At the ML-r2SCAN+rVV10 level, Im-3m V(100) on Fm-3m SrF2(111), fit 2 (remark: this method failed a lab check) shows a work of separation (WoS) of 0.68 J m⁻².

At the ML-r2SCAN+rVV10 level, lanthanum oxybromide (001) on top of YNiSb (110) (remark: this method failed a lab check) shows a work of separation (WoS) of 0.46 J m⁻².

According to ML-r2SCAN+rVV10, strontium metaantimonate (11-20) on top of hexagonal cadmium selenide (10-10) (remark: this method failed a lab check) has a work of separation (WoS) of 0.76 J m⁻².

According to ML-r2SCAN+rVV10, CsS (101) on top of copper (111), coincidence cell 2 (remark: this method failed a lab check) has a work of separation (WoS) of 0.69 J m⁻².

At the ML-r2SCAN+rVV10 level, lanthanum tantalate (100) on top of calcium fluoride (110), coincidence cell 2 (remark: this method failed a lab check) shows a work of separation (WoS) of 1.23 J m⁻².

At the ML-r2SCAN+rVV10 level, P3121 BeF2(10-10) on P42/mnm SnO2(100) (remark: this method failed a lab check) shows a work of separation (WoS) of 1.56 J m⁻².

According to ML-r2SCAN+rVV10, iron monosilicide (110) on top of cubic lanthanum aluminate (110) (remark: this method failed a lab check) has a work of separation (WoS) of 1.60 J m⁻².

According to ML-r2SCAN+rVV10, TaNi2 (001) on top of magnesium germanium arsenide (001) (remark: this method failed a lab check) has a work of separation (WoS) of 2.93 J m⁻².

At the ML-r2SCAN+rVV10 level, P42/nmc Zn3P2(100) on Fm-3m Co2FeAl(110) (remark: this method failed a lab check) shows a work of separation (WoS) of 2.73 J m⁻².

At the ML-r2SCAN+rVV10 level, sodium chloride (100) on top of neodymium oxysulfide (01-11), coincidence cell 2 (remark: this method failed a lab check) shows a work of separation (WoS) of 0.46 J m⁻².

According to ML-r2SCAN+rVV10, germanium monosulfide (100) on top of indium vanadate (011), coincidence cell 2 (remark: this method failed a lab check) has a work of separation (WoS) of 0.45 J m⁻².

According to ML-r2SCAN+rVV10, ruthenium (0001) on top of zinc germanium nitride (010) (remark: this method failed a lab check) has a work of separation (WoS) of 2.81 J m⁻².

According to ML-r2SCAN+rVV10, R-3m KPrO2(10-14) on Fd-3m Si(100) (remark: this method failed a lab check) has a work of separation (WoS) of 1.25 J m⁻².

According to ML-r2SCAN+rVV10, I-42d CuInS2(110) on I4/mmm ZrAl3(001) (remark: this method failed a lab check) has a work of separation (WoS) of 1.78 J m⁻².

At the ML-r2SCAN+rVV10 level, Ti2AlN (0001) on top of calcium pyrovanadate (101) (remark: this method failed a lab check) shows a work of separation (WoS) of 3.11 J m⁻².

According to ML-r2SCAN+rVV10, zinc gallium selenide (100) on top of Hg3S2Cl2 (100) (remark: this method failed a lab check) has a work of separation (WoS) of 0.60 J m⁻².

According to ML-r2SCAN+rVV10, tetracalcium trialuminate (100) on top of dimolybdenum carbide (111) (remark: this method failed a lab check) has a work of separation (WoS) of 1.91 J m⁻².

According to ML-r2SCAN+rVV10, tantalum hemicarbide (0001) on top of germanium (110) (remark: this method failed a lab check) has a work of separation (WoS) of 3.61 J m⁻².

At the ML-r2SCAN+rVV10 level, niobium (110) on top of Cu2MgSiSe4 (110), coincidence cell 3 (remark: this method failed a lab check) shows a work of separation (WoS) of 2.07 J m⁻².

According to ML-r2SCAN+rVV10, P63/mmc Ti2AlN(0001) on I-42d ZnGeAs2(110) (remark: this method failed a lab check) has a work of separation (WoS) of 3.27 J m⁻².

According to ML-r2SCAN+rVV10, P-3m1 TiS2(0001) on Pm-3m NiAl(110) (remark: this method failed a lab check) has a work of separation (WoS) of 1.08 J m⁻².

According to ML-r2SCAN+rVV10, yttrium monoselenide (100) on top of arsenic telluride (100) (remark: this method failed a lab check) has a work of separation (WoS) of 1.05 J m⁻².

According to ML-r2SCAN+rVV10, P4/mmm TiAl(110) on P63/mmc Ti2InN(10-11) (remark: this method failed a lab check) has a work of separation (WoS) of 2.83 J m⁻².

According to ML-r2SCAN+rVV10, molybdenum diselenide (0001) on top of magnesium ditelluride (100) (remark: this method failed a lab check) has a work of separation (WoS) of 0.25 J m⁻².

At the ML-r2SCAN+rVV10 level, tin dioxide (100) on top of copper aluminum disulfide (110) (remark: this method failed a lab check) shows a work of separation (WoS) of 1.08 J m⁻².

According to ML-r2SCAN+rVV10, HoHg (111) on top of Pt3Te4 (0001) (remark: this method failed a lab check) has a work of separation (WoS) of 2.10 J m⁻².

At the ML-r2SCAN+rVV10 level, Pm-3m FeRh(100) on C2/m Pt3Si(11-1), fit 3 (remark: this method failed a lab check) shows a work of separation (WoS) of 4.12 J m⁻².

According to ML-r2SCAN+rVV10, P4/mmm FePt(001) on I-4 ZnGa2S4(100) (remark: this method failed a lab check) has a work of separation (WoS) of 1.98 J m⁻².

At the ML-r2SCAN+rVV10 level, Sr2GeSe4 (100) on top of calcium bromide (100) (remark: this method failed a lab check) shows a work of separation (WoS) of 0.43 J m⁻².

At the ML-r2SCAN+rVV10 level, copper gallium oxide (01-12) on top of boron arsenide (111)B (remark: this method failed a lab check) shows a work of separation (WoS) of 1.31 J m⁻².

According to ML-r2SCAN+rVV10, RbHoS2 (10-14) on top of Zr3GeO8 (001) (remark: this method failed a lab check) has a work of separation (WoS) of 0.88 J m⁻².

At the ML-r2SCAN+rVV10 level, silver subfluoride (01-11) on top of platinum diselenide (0001) (remark: this method failed a lab check) shows a work of separation (WoS) of 0.74 J m⁻².